Surrogate-model predictions

* monoclinic HfO2 [P21/c], Sc_Hf-Te_O pair: surrogate HSE06 (remark: shallow levels aren't counted) +5/+3 level, VBM-referenced 1.12 eV